Estimates for ideal, clean interfaces

Compound & Functional & Remark & Ideal work of separation (W_sep) [J/m2] \\
\hline
Li2S (111) covered by Ti5Si4 (100) & ML-predicted r²SCAN+rVV10 & this method failed a lab check: work of separation & 1.08 \\
Zr2InN (0001) covered by Na (110) & ML-predicted r²SCAN+rVV10 & - & 1.24 \\
Sb2Se3 (101) covered by Nb (110) & ML-predicted r²SCAN+rVV10 & this method failed a lab check: work of separation & 2.93 \\
P21/m ZrS3(001) on F-43m CdS(110) & ML-predicted r²SCAN+rVV10 & - & 0.24 \\